Estimates, from a fitted model

O12RbS2V3 has an ML-estimated α_L of approximately 21 10⁻⁶ K⁻¹. CoFO4S features an ML-estimated thermal expansion coefficient α of 16.6 10⁻⁶/K.